Output of a DFT surrogate for possibly hypothetical materials

Crystal; Space group; Theory; Mean electron mass [electron masses]
NdBN3H3; C2, monoclinic; ML-r2SCAN; 0.66
BiAgSrSe3; P2_1/m, monoclinic; ML-r2SCAN+rVV10; 0.32
LaMg3GeO7; P21; ML-r2SCAN; 9.5
Al2BaGeO6; R-3, rhombohedral; ML-r2SCAN; 0.49
AlRbF4; Pnma, orthorhombic; ML-r2SCAN; 0.53
Zn6PdWO11; P-1; ML-r2SCAN; 1.85
Sb4Se9Cl8; Pmc2_1, orthorhombic; ML-r2SCAN+rVV10; 1.21
Nb2InBaN5; Pnma, orthorhombic; ML-r2SCAN+rVV10; 1.07